Cu3SeTaTe3 (R3m) by ML-r2SCAN+rVV10 => θD 216 K
Ag2Ba3Cd2P4 (P-3m1) by ML-r2SCAN => θD 276 K
Fe9GaTi6V9Y3 (R-3m) by ML-r2SCAN => θD 410 K
Cs2RbGaSb2 (Ibam) by ML-r2SCAN+rVV10 => θD 121 K
Ba3ZnRu2O9 (P63/mmc) by ML-r2SCAN => θD 397 K
Er2Ti2O7 (C2/m) by ML-r2SCAN => θD 379 K
CN3O3Y8 (R-3m) by ML-r2SCAN => θD 530 K
Gd3HfIn5O14 (P1) by ML-r2SCAN => θD 405 K
CuPb2Zr7 (Pnma) by ML-r2SCAN => θD 268 K
BiFeO4V (P1) by ML-r2SCAN+U => θD 355 K
Ga4NiPdY2 (Amm2) by ML-r2SCAN => θD 350 K
YHfAl (P4/nmm) by ML-r2SCAN => θD 267 K